formula & space group & case & method & surface formation energy [J/m²] \\
\hline
Y3Ni2Al9 & Immm & (010) surface & ML-r²SCAN & 1.46 \\
Ta3Sn & P42/n & (110) surface & ML-r2SCAN+rVV10 & 1.94 \\
sodium zinc fluoride Na2ZnF4 & No. 91 & (102) face & ML-r²SCAN & 0.54 \\
W4C4In3Ga (110) & No. 215 & - & ML-GGA-PBEsol & 1.42 \\
Cu2MgZrS4 & I-4 & (001) surface & ML-r2SCAN+rVV10 & 0.67 \\
intermetallic YRh (01-15) & No. 166 & - & ML-r²SCAN & 1.31 \\
Pb2RhTiO6 & R3 & (11-20) surface & ML-r²SCAN & 0.92 \\
CrNiB3 & Cmcm & (150) surface & ML-r²SCAN & 2.02 \\